Estimates, from a fitted model

For each compound: ML-estimated melting temperature [K]; ML-estimated bulk modulus [GPa]
MoS4: 742 17.7
BiPt₂: 1295 164
Rb₅Na₆(BO₂)₁₁: 1143 40.1
Sc₈O: 1749 73
CaCdGeS₄: 1218 43.5
DyZn₂NCl₄: 931 34.8
P6₃/mmc Tb₂Sb: 2158 67
GdAs₄: 1242 64